Surrogate-model predictions

With ML-estimated r2SCAN+rVV10, we obtain for Cu(111) on HfSi(111) (FeB structure) (remark: this method has passed no lab check, and failed one on pairs that react) an interfacial work of separation of 2.9 J/m^2.
Calculations on a cubic NiAl(110)/orthorhombic SrBi2Ta2O9(110) stack with ML-estimated r2SCAN+rVV10 (remark: this method failed a lab check: work of separation) yield an interfacial work of separation of 1 J/m^2.
With ML-estimated r2SCAN+rVV10, we obtain for a hexagonal Re(10-10)/monoclinic TiO(001) stack an interfacial work of separation of 3.6 J/m^2.
Calculations on Au(111) on LaGaO3(120) (orthorhombic perovskite structure) with ML-estimated r2SCAN+rVV10 (remark: this method failed a lab check: a work of adhesion's change between two substrates) yield an interfacial work of separation of 0.9 J/m^2.
With ML-estimated r2SCAN+rVV10, we obtain for P42/mnm MgF2(100) on P63/mmc LiO(10-12) an interfacial work of separation of 1.6 J/m^2.
Calculations on Sc(0001) on top of rhenium trioxide-type ReO3(110) with ML-estimated r2SCAN+rVV10 (remark: this method has passed no lab check, and failed one on pairs that react) yield an interfacial work of separation of 4.1 J/m^2.
With ML-estimated r2SCAN+rVV10, we obtain for a hexagonal Co(10-11)/orthorhombic Y3Ge5(010) stack an interfacial work of separation of 2.9 J/m^2.
With ML-estimated r2SCAN+rVV10, we obtain for Pnma Pt2Ge3(100) on P63mc CdS(10-10) (remark: this method failed a lab check: work of separation) an interfacial work of separation of 1.1 J/m^2.
With ML-estimated r2SCAN+rVV10, we obtain for an orthorhombic CuTe(001)/orthorhombic YAlO3(100) stack (remark: this method failed a lab check: work of separation) an interfacial work of separation of 0.4 J/m^2.
Calculations on R-3c Zr3O(10-11) on Fm-3m RbBr(100) with ML-estimated r2SCAN+rVV10 (remark: this method failed a lab check: work of separation) yield an interfacial work of separation of 0.6 J/m^2.
Calculations on a tetragonal Pd4S(100)/hexagonal Nb2GaC(0001) stack with ML-estimated r2SCAN+rVV10 yield an interfacial work of separation of 4.9 J/m^2.
Calculations on a hexagonal Be(0001)/cubic NdSe(100) stack with ML-estimated r2SCAN+rVV10 yield an interfacial work of separation of 1.7 J/m^2.
Calculations on a hexagonal Cd(0001)/cubic AuZn(110) stack with ML-estimated r2SCAN+rVV10 yield an interfacial work of separation of 1.5 J/m^2.
Calculations on Pm-3m Ti3AlC(111) on P63mc InN(10-10) with ML-estimated r2SCAN+rVV10 (remark: this method failed a lab check: work of separation) yield an interfacial work of separation of 3.8 J/m^2.
With ML-estimated r2SCAN+rVV10, we obtain for a cubic ScPt(111)/orthorhombic RuB2(100) stack an interfacial work of separation of 3.7 J/m^2.
With ML-estimated r2SCAN+rVV10, we obtain for a cubic CuS2(110)/cubic ThRh3(110) stack an interfacial work of separation of 3.3 J/m^2.
With ML-estimated r2SCAN+rVV10, we obtain for Ni(001) on top of TaN-terminated ε-Fe2N-type Ta2N(11−21) (remark: this method has passed no lab check, and failed one on pairs that react) an interfacial work of separation of 4.8 J/m^2.
Calculations on a tetragonal CuAlTe2(110)/rhombohedral Sb2TeSe2(0001) stack with ML-estimated r2SCAN+rVV10 yield an interfacial work of separation of 0.2 J/m^2.
With ML-estimated r2SCAN+rVV10, we obtain for a hexagonal Nb2GaC(0001)/hexagonal Re(10-10) stack an interfacial work of separation of 5.3 J/m^2.
With ML-estimated r2SCAN+rVV10, we obtain for Fm-3m Pb(111) on I4/mcm KN3(100) (remark: this method failed a lab check: work of separation) an interfacial work of separation of 0.3 J/m^2.
With ML-estimated r2SCAN+rVV10, we obtain for a hexagonal Pt2Ge(11-21)/cubic MgPd(110) stack an interfacial work of separation of 2.8 J/m^2.
Calculations on a cubic CdSe(110)/cubic HfO2(110) stack with ML-estimated r2SCAN+rVV10 yield an interfacial work of separation of 0.7 J/m^2.
With ML-estimated r2SCAN+rVV10, we obtain for CuPd(110) on top of zabuyelite-type Li2CO3(001) (remark: this method failed a lab check: a work of adhesion's change between two substrates) an interfacial work of separation of 0.5 J/m^2.
Calculations on R-3m Sb(0001) on F-43m InAs(111)A with ML-estimated r2SCAN+rVV10 (remark: this method failed a lab check: work of separation) yield an interfacial work of separation of 0.4 J/m^2.